Estimates, from a fitted model

Table. ML-estimated fundamental gap [electron volts].
GeCdS3 = 2.8
CsGa0.25In0.75Sn2Se6 = 2.0
SrNbSe2N = 1.1
K2Dy2Zr3O10 = 5.0
Bi4GaS9Sb = 1.3
NaCdHgSbTe5 = 0.8
K2BaMo2O8 = 4.4
K2PdSi2 = 1.4
K2Sn2Hg3O8 = 2.7
SrTeMo2O9 = 3.1
Bi0.54Sb1.46Te3 = 0.16
AgAlGeS4 = 3.1
RbAsS2 = 2.4
K3Cr3Ge7Se20 = 1.5
SrLu2NiO5 = 2.4
SbAs2N3SCl10 = 2.9
CsTlZrS3 = 1.9
CsSm2Ag3Se5 = 1.7
ZnIn2Se2.7Te1.3 = 1.7
Rb3Pr3P4S3.2Se12.8 = 2.3
Bi4Ge0.5Si2.5O12 = 4.3
AuAgO2 = 1.5
Zr6GeDy6S6O17 = 3.1
YbNbSe4 = 1.0